Surrogate-model predictions

Compound  Functional  Remark  Work of separation [J/m²]
Zr (0001) on VSi2 (11−21) (C40 structure)  surrogate r2SCAN+rVV10  this method has passed no lab check, and failed one on pairs that react  4.06
Im-3m W(100) on I4/mcm Nb5Si3(100)  surrogate r2SCAN+rVV10  -  5.03
Ni3Si (100) [Pm-3m]/AgYTe2 (001) [P-42_1m]  surrogate r2SCAN+rVV10  this method failed a lab check: work of separation  2.13
Pmmn Ag3Sn(001) on Fm-3m BaF2(111)  surrogate r2SCAN+rVV10  this method failed a lab check: work of separation  0.36
ZrAl3 (001) [I4/mmm]/LaPd3 (100) [Pm-3m]  surrogate r2SCAN+rVV10  -  5.02
Ti2InN (0001) [P6_3/mmc]/Hf3Al3C5 (0001) [P6_3/mmc]  surrogate r2SCAN+rVV10  -  3.57
Zr (10-10) [P6_3/mmc]/Na (100) [Im-3m]  surrogate r2SCAN+rVV10  -  1.1
Pnnm PtGe2(110) on Im-3m Fe(100)  surrogate r2SCAN+rVV10  -  3.36
Im-3m W(100) on Im-3m Li(110)  surrogate r2SCAN+rVV10  -  2.28
P63/mmc Ti2AlN(0001) on Pna21 LiB3O5(100)  surrogate r2SCAN+rVV10  this method failed a lab check: work of separation  1.62
Fm-3m Pt(111) on Cmcm SnSe(111)  surrogate r2SCAN+rVV10  this method failed a lab check: work of separation  1.87
SrRuO3 (100) [Pnma]/NdScO3 (100) [Pnma]  surrogate r2SCAN+rVV10  this method failed a lab check: work of separation  3.34
P21/m Ta2Se3(10-1) on P6222 TaGe2(10-10)  surrogate r2SCAN+rVV10  -  1.39
Au (100) [Fm-3m]/CdGeAs2 (100) [I-42d]  surrogate r2SCAN+rVV10  this method failed a lab check: work of separation  1.51
Mo2B (001) [I4/mcm]/FePt (100) [P4/mmm]  surrogate r2SCAN+rVV10  -  5.16
KDyS2 (10-14) [R-3m]/Ar (111) [Fm-3m]  surrogate r2SCAN+rVV10  -  0.11
Bi (0001) on Na2O (110) (antifluorite structure)  surrogate r2SCAN+rVV10  this method failed a lab check: a work of adhesion's change between two substrates  0.5
TaO2 (100) [P4_2/mnm]/Hf (0001) [P6_3/mmc]  surrogate r2SCAN+rVV10  -  3.2
F-43m AgI(110) on F-43m GaN(100)  surrogate r2SCAN+rVV10  -  1.11
TaSe3 (10-1) [P2_1/m]/MgI2 (0001) [P-3m1]  surrogate r2SCAN+rVV10  this method failed a lab check: work of separation  0.18
LaZn5 (0001) [P6/mmm]/Al (100) [Fm-3m]  surrogate r2SCAN+rVV10  -  2.27
Ni3N (0001) [P6_322]/Ir3Si (101) [I4/mcm]  surrogate r2SCAN+rVV10  -  4.98
MgAg (100) [Pm-3m]/Hf (0001) [P6_3/mmc]  surrogate r2SCAN+rVV10  -  2.78
C2 Ni5Ge3(100) on Fm-3m BaF2(110)  surrogate r2SCAN+rVV10  this method failed a lab check: work of separation  0.55